Neural-network predictions for materials that may not exist (not first-principles results)

We ran ML-r2SCAN on orthorhombic Ca$_2$CoRhN$_2$ (001) (Pmmm) and found that its work function is 1.86 eV.
We ran ML-HSE06 on orthorhombic Ca$_4$N$_2$S (Cmcm) and found that its electronic permittivity is 5.29.
When the (121) surface of YMnB2 (Pnma) is calculated with ML-RPBE, the adsorption energy of CO by RPBE is -1.86 eV.
When tetragonal LiBa$_2$ScSi$_2$ (P$\bar{4}$m2) is calculated with ML-r2SCAN, the shear modulus is 21.1 GPa.
When glassy SiLaON (20.3 at.% Si, 20.3 at.% La, 36.2 at.% O and 23.2 at.% N) is calculated with an ML model of a learned potential, the density is 4.89 g/cm³.
We ran ML-r2SCAN on hexagonal In$_2$ScP$_3$O$_{12}$ (P6$_3$/m) (remark: without LO-TO splitting) and found that its highest zone-center phonon frequency is 1212 cm⁻¹.
We ran ML-HSE06 on NaNpI4 (I41/amd) and found that its predicted band gap is 3.11 eV.
We ran ML-r2SCAN on TaCoNi4 (F-43m) and found that its shear modulus is 117 GPa.
When a crystalline ReW/Al$_2$O$_3$ stack is calculated with ML-r2SCAN (remark: a learned potential made the glass; this method failed a lab check), the effective work function is 4.56 eV.
We ran ML-r2SCAN on orthorhombic La$_2$Ir$_3$Pb$_5$ (Ibam) and found that its plasma frequency is 2.29 eV.
When cubic ZnS (111)B on tetragonal AuBr (001) is calculated with ML-r²SCAN+rVV10 (remark: this method failed a lab check), the work of separation is 0.33 J/m².
When an Y/ZrO$_2$ stack is calculated with ML-r2SCAN (remark: a learned potential made the glass), the unrelaxed work of separation is 4.84 J/m².
We ran ML-r2SCAN on monoclinic Ba$_2$MgGa$_2$P$_4$ (C2/m) (evaluated at temperature T = 300 K) and found that its isotopically pure lattice thermal conductivity is 1.79 W/(m K).
We ran ML-r²SCAN+rVV10 on the (011) surface plane of Ga3InSm4S12 (Pnma) and found that its surface energy is 0.80 J/m².
We ran ML-r²SCAN+rVV10 on trigonal ScPS$_4$ (P3m1) and found that its mean electron effective mass is 0.95 electron masses.
When monoclinic Rh$_8$Ir$_2$Pt (C2/m) is calculated with ML-r2SCAN, the shear modulus is 170 GPa.